amorphous 33.6La2O3-60.3SiO2-3.4Nb2O5-2.7TeO2 (mol%) was studied in ML-r2SCAN+rVV10 (remark: a learned potential made the glass), where its formation energy E_f equals -3.39 eV per atom.

amorphous Hf–Si–O–N (24.8 at.% Hf, 16.5 at.% Si, 11.2 at.% O and 47.6 at.% N) was studied in ML-r2SCAN+rVV10 (remark: a learned potential made the glass), where its formation energy E_f equals -1.81 eV per atom.

Within ML-r2SCAN+rVV10, amorphous SiC0.695 (mass density 2.052 g cm⁻³) (remark: a learned potential made the glass) is found to have a formation energy E_f of 0.40 eV per atom.

amorphous Ti13.27Hf10.28Zr8.62Ta1O66.83 was studied in ML-r2SCAN+rVV10 (remark: a learned potential made the glass), where its formation energy E_f equals -3.52 eV per atom.

Within ML-r2SCAN+rVV10, amorphous Hf17.6W7.1Si4.3Ti1.9O69 (remark: a learned potential made the glass) is found to have a formation energy E_f of -3.15 eV per atom.

Within ML-r2SCAN+rVV10, amorphous B60N18Si17C5 at 2.467 g/cm³ (remark: a learned potential made the glass) is found to have a formation energy E_f of -0.10 eV per atom.

Within ML-r2SCAN+rVV10, amorphous Zn31.5Al11Sn3.2O54.3 (remark: a learned potential made the glass) is found to have a formation energy E_f of -2.02 eV per atom.

amorphous Sb4Te96 was studied in ML-r2SCAN+rVV10 (remark: a learned potential made the glass), where its formation energy E_f equals 0.12 eV per atom.

Within ML-r2SCAN+rVV10, amorphous Ge52S25Te23 (remark: a learned potential made the glass) is found to have a formation energy E_f of -0.03 eV per atom.

Within ML-r2SCAN+rVV10, amorphous Ta47Ti30Nb23 oxide (remark: a learned potential made the glass) is found to have a formation energy E_f of -3.06 eV per atom.

Within ML-r2SCAN+rVV10, amorphous Zr–Sr–O–N (26.7 at.% Zr, 17 at.% Sr, 28.1 at.% O and 28.1 at.% N) (remark: a learned potential made the glass) is found to have a formation energy E_f of -2.45 eV per atom.

amorphous Mg34.1La6.9Ti3.7Al1.4O53.9 was studied in ML-r2SCAN+rVV10 (remark: a learned potential made the glass), where its formation energy E_f equals -3.07 eV per atom.

FeScSiB glass (atomic ratio Fe:Sc:Si:B = 68:7:6:19) was studied in ML-r2SCAN (remark: a learned potential made the glass), where its formation energy E_f equals -0.05 eV per atom.

Within ML-r2SCAN+rVV10, amorphous B23.8In7.9P4.9Si1.1O62.2 (remark: a learned potential made the glass) is found to have a formation energy E_f of -2.37 eV per atom.

Within ML-r2SCAN+rVV10, amorphous Si87Al13 oxynitride with 31% N (remark: a learned potential made the glass) is found to have a formation energy E_f of -2.30 eV per atom.

amorphous Ge22.1Zn9.8Al5.6O62.5 was studied in ML-r2SCAN+rVV10 (remark: a learned potential made the glass), where its formation energy E_f equals -1.91 eV per atom.

amorphous ZrSbSe (atomic ratio Zr:Sb:Se = 17:9:74) was studied in ML-r2SCAN+rVV10 (remark: a learned potential made the glass), where its formation energy E_f equals -0.57 eV per atom.

amorphous Zn41Ga38In21 oxide was studied in ML-r2SCAN+rVV10 (remark: a learned potential made the glass), where its formation energy E_f equals -1.78 eV per atom.

Within ML-r2SCAN+rVV10, amorphous Ge30Sr5Te54Se11 (remark: a learned potential made the glass) is found to have a formation energy E_f of -0.08 eV per atom.

amorphous GeTeS (atomic ratio Ge:Te:S = 32:36:32) was studied in ML-r2SCAN+rVV10 (remark: a learned potential made the glass), where its formation energy E_f equals -0.10 eV per atom.

amorphous InSbTe (atomic ratio In:Sb:Te = 51:14:35) was studied in ML-r2SCAN+rVV10 (remark: a learned potential made the glass), where its formation energy E_f equals -0.17 eV per atom.

Within ML-r2SCAN, MoSiB glass (atomic ratio Mo:Si:B = 78:4:18) (remark: a learned potential made the glass) is found to have a formation energy E_f of 0.10 eV per atom.

amorphous 18.3Ga2O3-35.3ZnO-34SnO2-12.4In2O3 (mol%) was studied in ML-r2SCAN+rVV10 (remark: a learned potential made the glass), where its formation energy E_f equals -1.79 eV per atom.

Within ML-r2SCAN+rVV10, amorphous AsSbSe (atomic ratio As:Sb:Se = 44:23:33) (remark: a learned potential made the glass) is found to have a formation energy E_f of 0.00 eV per atom.

amorphous Si13Ta9.8Hf8.9O68.3 was studied in ML-r2SCAN+rVV10 (remark: a learned potential made the glass), where its formation energy E_f equals -3.15 eV per atom.

Within ML-r2SCAN+rVV10, amorphous Zn21.7Si7W5.4Ge4.7O61.2 (remark: a learned potential made the glass) is found to have a formation energy E_f of -2.04 eV per atom.

amorphous Bi29.3Nb3.7Ta3Ti1.1O62.9 was studied in ML-r2SCAN+rVV10 (remark: a learned potential made the glass), where its formation energy E_f equals -1.76 eV per atom.

amorphous Si19.3Sr12.4B6.9O61.4 was studied in ML-r2SCAN+rVV10 (remark: a learned potential made the glass), where its formation energy E_f equals -3.04 eV per atom.

CoScK glass (atomic ratio Co:Sc:K = 72:17:11) was studied in ML-r2SCAN (remark: a learned potential made the glass), where its formation energy E_f equals 0.10 eV per atom.

Within ML-r2SCAN, amorphous Fe84P11Zn5 (remark: a learned potential made the glass) is found to have a formation energy E_f of -0.01 eV per atom.

CoMoP glass (atomic ratio Co:Mo:P = 40:32:28) was studied in ML-r2SCAN (remark: a learned potential made the glass), where its formation energy E_f equals -0.22 eV per atom.

amorphous Ta23.5Te5.9O70.6 was studied in ML-r2SCAN+rVV10 (remark: a learned potential made the glass), where its formation energy E_f equals -2.68 eV per atom.